Surrogate-model predictions

With surrogate r2SCAN+rVV10, we obtain for YB₆(110) (Pm-3m) covered by Cd(10-11) (P6₃/mmc) a work of separation of 1.6 J/m².
Calculations on RuAl(110) (Pm-3m) covered by Y₂C₃(110) (I-43d) with surrogate r2SCAN+rVV10 yield a work of separation of 2.8 J/m².
With surrogate r2SCAN+rVV10, we obtain for Pm-3m Ti3InN(111) on P63/mmc Zr(0001) a work of separation of 3.8 J/m².
With surrogate r2SCAN+rVV10, we obtain for MoS₂(0001) (P6₃/mmc) covered by GeTe(11-20) (R3m) a work of separation of 0.3 J/m².
Calculations on YB₂(11-20) (P6/mmm) covered by LaCuO₃(11-20) (R-3c) with surrogate r2SCAN+rVV10 yield a work of separation of 4.5 J/m².
With surrogate r2SCAN+rVV10, we obtain for Pd(111) (Fm-3m) covered by ThTe(110) (Pm-3m) a work of separation of 3.7 J/m².
With surrogate r2SCAN+rVV10, we obtain for CaNb₂O₆(010) (Pbcn) covered by ZrO₂(110) (Fm-3m) a work of separation of 2 J/m².
With surrogate r2SCAN+rVV10, we obtain for In(101) (I4/mmm) covered by ScB₂(11-20) (P6/mmm) a work of separation of 2.1 J/m².
Calculations on Fm-3m ZrN(100) on Pa-3 ZnSe2(100) with surrogate r2SCAN+rVV10 (remark: this method failed a lab check: work of separation) yield a work of separation of 1.8 J/m².
Calculations on CaO₂H₂(0001) (P-3m1) covered by Ni(100) (Fm-3m) with surrogate r2SCAN+rVV10 (remark: this method failed a lab check: work of separation) yield a work of separation of 0.4 J/m².
With surrogate r2SCAN+rVV10, we obtain for FeNi₃(111) (Pm-3m) covered by LaNi₂(111) (Fd-3m) a work of separation of 3.2 J/m².
With surrogate r2SCAN+rVV10, we obtain for P63/mmc Cr2AlC(10-10) on P63/mmc AgAlO2(10-10) (remark: this method failed a lab check: work of separation) a work of separation of 1.4 J/m².
Calculations on HfO₂(001) (Pbca) covered by TiAl(101) (P4/mmm) with surrogate r2SCAN+rVV10 (remark: this method failed a lab check: work of separation) yield a work of separation of 2.2 J/m².
With surrogate r2SCAN+rVV10, we obtain for the TiAl(101)/PdSi(011) interface (remark: this method has passed no lab check, and failed one on pairs that react) a work of separation of 3 J/m².
Calculations on Pm-3m Po(100) on Im-3m Li(110) with surrogate r2SCAN+rVV10 yield a work of separation of 1.5 J/m².
With surrogate r2SCAN+rVV10, we obtain for the Ba(110)/NaF(110) interface (remark: this method failed a lab check: a work of adhesion's change between two substrates) a work of separation of 0.5 J/m².
With surrogate r2SCAN+rVV10, we obtain for P63mc MoN(11-20) on I4/mcm Ta5Si3(101) a work of separation of 4.7 J/m².
Calculations on KZnF₃(110) (Pm-3m) covered by ZnGa₂O₄(100) (Fd-3m) with surrogate r2SCAN+rVV10 yield a work of separation of 1.8 J/m².
With surrogate r2SCAN+rVV10, we obtain for YAg(100) (Pm-3m) covered by Mo₃Ge(100) (Pm-3n) a work of separation of 3.4 J/m².
Calculations on CuCrO₂(1-102) (R-3m) covered by MnPt(001) (P4/mmm) with surrogate r2SCAN+rVV10 (remark: this method failed a lab check: work of separation) yield a work of separation of 1.9 J/m².
With surrogate r2SCAN+rVV10, we obtain for Mo₅Si₃(110) (I4/mcm) covered by NbAu₂(11-20) (P6/mmm) a work of separation of 3.9 J/m².
With surrogate r2SCAN+rVV10, we obtain for RbTbSe₂(10-11) (R-3m) covered by Os(0001) (P6₃/mmc) (remark: this method failed a lab check: work of separation) a work of separation of 1.1 J/m².
Calculations on AlNbO₄(001) (C2/m) covered by Pt₂Si₃(10-10) (P6₃/mmc) with surrogate r2SCAN+rVV10 (remark: this method failed a lab check: work of separation) yield a work of separation of 0.7 J/m².
With surrogate r2SCAN+rVV10, we obtain for Ru₂B₃(10-12) (P6₃/mmc) covered by MoP₂(010) (Cmc2₁) a work of separation of 2.5 J/m².